Estimates, from a fitted model

For each compound: ML-estimated Vickers hardness [HV]; ML-estimated formation enthalpy [eV/atom]; ML-estimated bulk modulus K [GPa]; ML-estimated thermal conductivity κ [W/(m K)]
chalcopyrite BeGeP2, 1220, -0.36, 93, 53
CrSi2Sb2, 503, -0.06, 72, 3.65
orthorhombic DySiPd [No. 62], 647, -1.0, 120, 13.6
GeTe3, 93, -0.09, 24.5, 1.12
Fe0.9Ni0.1As, 813, -0.24, 126, 2.67
Ni2ErS2, 344, -1.2, 112, 15.3
CoNbC2, 1613, -0.27, 273, 21.5
La3BN4, 863, -1.5, 124, 3.10
monoclinic GaO [No. 12], 396, -2.0, 94, 19.1
VTiTaNbHfN5, 1778, -1.5, 280, 12.3
Tm2Fe0.8Co0.2C4, 1123, -0.40, 152, 4.12
Ce0.7La1.3C2.949, 767, -0.37, 93, 2.81
Ti0.6Ta0.4C, 3245, -0.9, 278, 38.1
B6CeRh2, 2002, -0.57, 211, 17.1
AgCeSrO3, 513, -2.7, 86, 1.81
Y3Si5, 675, -0.72, 90, 12.4
HfMnO, 1029, -1.9, 161, 7.1
BeAs, 681, -0.25, 87, 12.6
Ta0.63W0.37, 470, -0.07, 238, 55
Al5Ge2B2Rh, 670, -0.30, 113, 25.3
Ga6Dy6BaO19, 1180, -3.1, 183, 3.29
Al2.8699Sn0.0586Ni2.0495Fe0.022, 1394, -0.58, 140, 61
Ti0.9W0.1C, 3203, -0.9, 255, 30.4
Ti0.55Zr0.45B2, 2460, -1.1, 241, 104
Mn2HfSi2, 921, -0.56, 156, 11.2
FeIr4, 342, -0.04, 304, 40.1
Pd2.85Au0.15Pb, 256, -0.30, 143, 7.9
Mg2.058Cd8.232Fe2.66, 274, 0.02, 69, 15.3
PrMg6, 187, -0.09, 39.9, 24.6
Mn3Ga0.69Sn0.31C, 703, -0.17, 138, 4.52
Cd2LaSb2, 201, -0.60, 49.2, 2.00
Ba0.88Sr0.12Si2 [Pnma], 347, -0.47, 31.7, 1.22